Learned estimates of DFT results for real and hypothetical materials:

According to ML-r²SCAN+rVV10, C12H14BF4O5 (space group C2) (remark: without LO-TO splitting) has a highest zone-center phonon frequency of 3356 cm⁻¹.